# Output of a DFT surrogate for possibly hypothetical materials

When OMg2Pd in Cmcm is calculated with ML-r2SCAN, the resistivity at 300 K is 14 μΩ cm.
When LaRh3Ge2 in P6/mmm is calculated with ML-PBEsol, the resistivity at 300 K is 16 μΩ cm.
When Y4Sc3Mg in P-6m2 is calculated with ML-PBEsol, the resistivity at 300 K is 123 μΩ cm.
We ran ML-r2SCAN on Hf3Sc2B8Mg in P1 and found that its resistivity at 300 K is 19 μΩ cm.
We ran ML-r2SCAN on Nb4Sb3 in I-43d and found that its resistivity at 300 K is 124 μΩ cm.
When V2Ho in P-31m is calculated with ML-r2SCAN, the resistivity at 300 K is 148 μΩ cm.
We ran ML-r2SCAN on Nd2In10Si3Pt2W in C2 and found that its resistivity at 300 K is 64 μΩ cm.
We ran ML-r2SCAN on Ni2Zn2Ge in P-3m1 and found that its resistivity at 300 K is 8 μΩ cm.
We ran ML-r2SCAN on VC in Pm-3m and found that its resistivity at 300 K is 40 μΩ cm.
We ran ML-PBEsol on Ta3WNiSi in Cmm2 and found that its resistivity at 300 K is 67 μΩ cm.
We ran ML-PBEsol on Be3Al5Fe6CuPt9 in Immm and found that its resistivity at 300 K is 19 μΩ cm.
When Ni2PTe2 in P63/mmc is calculated with ML-PBEsol+SOC, the resistivity at 300 K is 26 μΩ cm.
We ran ML-r2SCAN on ScZrN2 in R-3m and found that its resistivity at 300 K is 12 μΩ cm.
When LiZn3Ge2Sb4 in Fmm2 is calculated with ML-r2SCAN, the resistivity at 300 K is 56 μΩ cm.
When Ag6CdNi in Pmm2 is calculated with ML-r2SCAN, the resistivity at 300 K is 5 μΩ cm.
We ran ML-r2SCAN on SrTi10Zn5Cu3Pd in P4/mmm and found that its resistivity at 300 K is 60 μΩ cm.
We ran ML-PBEsol+SOC on CdSb2 in P-3m1 and found that its resistivity at 300 K is 24 μΩ cm.
We ran ML-r2SCAN on Sc5SbTe4 in R-3m and found that its resistivity at 300 K is 46 μΩ cm.
We ran ML-r2SCAN on TaMoMn2 in Fm-3m and found that its resistivity at 300 K is 19 μΩ cm.
When BaZr2P2 in P4/mcc is calculated with ML-r2SCAN, the resistivity at 300 K is 53 μΩ cm.
When ScTe2 in Immm is calculated with ML-r2SCAN, the resistivity at 300 K is 41 μΩ cm.
We ran ML-r2SCAN on Sc3P2N in P4132 and found that its resistivity at 300 K is 57 μΩ cm.
We ran ML-r2SCAN on Zr2Sc7Zn5Ga6 in C2/m and found that its resistivity at 300 K is 85 μΩ cm.
We ran ML-r2SCAN on YbZnAl in P-62m and found that its resistivity at 300 K is 22 μΩ cm.